Q: What does ML-r2SCAN+rVV10 give for Be3PtTe4 in P42/mmc?
A: The CBM effective mass is 0.4 m₀.

Task: estimate the ML-r2SCAN+rVV10 result for Pt(001) on top of scheelite-structured HfGeO₄(112) (remark: this method failed a lab check).
Answer: work of separation 1.7 J/m2

Q: What does ML-r2SCAN on a learned potential's paths give for Ru migration by the vacancy mechanism in La4RuGa in C2/c (path: the easiest)?
A: The E_mig is 1.3 eV.

Task: estimate the ML-r2SCAN meta-GGA result for La₁₁CoGe₂ in #1.
Answer: estimated VBM–CBM gap 0.0 eV

Q: What does ML-r2SCAN+rVV10 give for a-Se₀.₄₂Si₀.₃₃S₀.₁₉Ge₀.₀₆ (remark: a learned potential made the glass)?
A: The energy of formation ΔEf is -0.4 eV atom⁻¹.

Task: estimate the ML-r2SCAN with HSE06's shift result for a-Te₀.₅₃Sb₀.₃₁Ge₀.₁₆ (remark: a learned potential made the glass; this method failed a lab check).
Answer: estimated Tauc-plot optical bandgap 0.5 eV

Q: What does ML-r2SCAN, quasi-harmonic to first order give for Ir3Pt in Pm-3n?
A: The r²SCAN orientation-averaged coefficient of linear thermal expansion at 300 K is 7 10⁻⁶/K.

Q: What does ML-r2SCAN meta-GGA give for MgHf₅Zn₆ in #71?
A: The compression modulus is 111 GPa.

Q: What does ML-r2SCAN meta-GGA give for Fe₅As₈Pt₃RhAu in #156?
A: The estimated VBM–CBM gap is 0.0 eV.

Q: What does ML-r2SCAN+rVV10 give for CuAsSe in #44?
A: The compression modulus is 74 GPa.

Q: What does ML-HSE06 hybrid DFT give for Ca₃ZnCd₄Se₈ in #149?
A: The estimated VBM–CBM gap is 2.0 eV.

Q: What does ML-HSE06 with spin–orbit coupling give for In0.3125Ga0.6875As0.125Sb0.875/Al0.5625Ga0.4375As0.4375Sb0.5625 on In0.25Ga0.75As(001) (remark: this method failed a lab check)?
A: The barrier height for electrons going from In₀.₃₁₂₅Ga₀.₆₈₇₅As₀.₁₂₅Sb₀.₈₇₅ to Al₀.₅₆₂₅Ga₀.₄₃₇₅As₀.₄₃₇₅Sb₀.₅₆₂₅ is 0.3 eV.